Machine-learning estimates, not calculations

We ran estimated r2SCAN+rVV10 on YSi(111) with a Fe$_4$N(110) overlayer and found that its ideal work of separation (W$_{sep}$) is 2.84 J/m².